{"formula": "La(111) on LaGaO3(120) (orthorhombic perovskite structure)", "xc": "ML-r2SCAN+rVV10", "remark": "this method failed a lab check", "interfacial work of separation [J/m²]": 2.27}